Approximate values from a learned model for materials that may not exist (not calculations):

Crystal & Space group & System & Theory & Remark & Transition level above valence band (0/-1) [eV] \\
\hline
SrO & Fm$\bar{3}$m & Li substitutional on Sr & ML-r2SCAN+rVV10 with HSE06 band edges & further charges may be stable & 0.90 \\
Ga$_2$GeO$_4$F$_2$ & Pnma & missing F atom & ML-DD-RSH-CAM & further charges may be stable & 6.50 \\
LaI$_2$F & P6$_3$/mmc & missing F atom & ML-HSE06 & further charges may be stable & 3.50 \\
ordered CdTe$_{0.75}$Se$_{0.25}$ & Pmm2 & missing Se atom & ML-r2SCAN+rVV10 with HSE06 band edges & further charges may be stable & 1.44 \\
Li$_4$PdP$_2$S$_8$ & P$\bar{1}$ & vanadium substitutional on Li & ML-HSE06 & further charges may be stable & 2.57 \\
Ag3NbS4 & P-43m & N on S's site & ML-HSE06 & further charges may be stable & 0.72 \\
CaNb$_2$O$_4$ & Pbcm & H substitutional on O & ML-r2SCAN with HSE06 band edges & further charges may be stable & 0.62 \\
Te$_2$SeO$_7$ & Pmn2$_1$ & H interstitial defect & ML-HSE06 & further charges may be stable & 2.42 \\
Ga2Mo3O12 & Pbcn & N on O's site & ML-r2SCAN with HSE06 band edges & further charges may be stable & 2.44 \\
Cu$_3$PS$_4$ & Pmn2$_1$ & C substitutional on S & ML-r2SCAN with HSE06 band edges & further charges may be stable & 0.53 \\
MoSe$_2$ & R3m & As substitutional on Se & ML-r2SCAN+rVV10 with HSE06 band edges & further charges may be stable & 0.04 \\
Rb3SbO3 & I-43m & Cl on O's site & ML-HSE06 & further charges may be stable & 2.80 \\
MgGa$_4$Sb$_4$Te & P$\bar{1}$ & missing Sb atom & ML-HSE06 & further charges may be stable & 0.32 \\
InAl$_2$Sb$_3$ & Cc & Mg substitutional on In & ML-HSE06 & further charges may be stable & 0.02 \\
ZrGeO$_4$ & Pmm2 & missing O atom & ML-r2SCAN with HSE06 band edges & further charges may be stable & 4.09 \\
YOF & P4/nmm & Zr substitutional on Y & ML-r2SCAN with HSE06 band edges & further charges may be stable & 5.76 \\
ordered Ga$_{0.75}$Al$_{0.25}$P & P$\bar{4}$3m & Cu substitutional on P & ML-HSE06 & further charges may be stable & 0.97 \\
LuYO2(O2) & Cm & N on O's site & ML-r2SCAN with HSE06 band edges & further charges may be stable & 2.66 \\
NaNbO$_3$ & Cc & missing O atom & ML-HSE06 & further charges may be stable & 4.00 \\
Mg$_2$CrO$_5$ & C2/m & Nb substitutional on Mg & ML-r2SCAN with HSE06 band edges & further charges may be stable & 3.33 \\
BeSnAs$_2$ & I$\bar{4}$2d & C substitutional on As & ML-HSE06 & further charges may be stable & 0.02 \\
K6Hg3As4S12 & R3 & K vacancy & ML-HSE06 & further charges may be stable & 0.49 \\
DyPdBi & F$\bar{4}$3m & Sn substitutional on Bi & ML-HSE06 & further charges may be stable; 4f levels left out & 0.01 \\
MgCd3O4 & Cm & Mg vacancy & ML-HSE06 & further charges may be stable & 1.16 \\
Rb$_2$Ga$_2$Te$_3$ & C2/m & Cl substitutional on Te & ML-r2SCAN+rVV10 with HSE06 band edges & further charges may be stable & 1.17 \\
As2S3 & P21/c & N on S's site & ML-r2SCAN+rVV10 with HSE06 band edges & further charges may be stable & 0.82 \\
Hf$_2$N$_2$Se & Immm & N on the Se site & ML-r2SCAN with HSE06 band edges & further charges may be stable & 0.32 \\
P & Cmce & substitutional C atom & ML-r2SCAN+rVV10 with HSE06 band edges & further charges may be stable & 0.02 \\
Ag$_2$VO$_2$(AsO$_4$) & P$\bar{1}$ & F substitutional on O & ML-r2SCAN with HSE06 band edges & further charges may be stable & 2.33 \\
Cd2ZnSiSe4 & Pmn21 & Cd vacancy & ML-r2SCAN with HSE06 band edges & further charges may be stable & 0.43 \\
ordered BeGeAs$_{1.5}$P$_{0.5}$ & C2 & Si substitutional on As & ML-HSE06 & further charges may be stable & 0.10 \\
Rb$_4$Th$_2$(P$_2$Se$_6$)$_3$ & P$\bar{1}$ & N substitutional on Se & ML-r2SCAN+rVV10 with HSE06 band edges & further charges may be stable & 0.63 \\